Machine-learning estimates, not calculations

ML-predicted HSE run on theta-aluminium oxide, lutetium-carbon pair (Lu_Al–C_O) (remark: shallow levels aren't counted) finished: transition level above valence band (-1/-2) = 4.73 eV
estimated HSE run on hafnium dioxide (space group #29), vanadium in an interstitial position complexed with hafnium-site tungsten (remark: shallow levels aren't counted) finished: transition level above valence band (0/-1) = 4.45 eV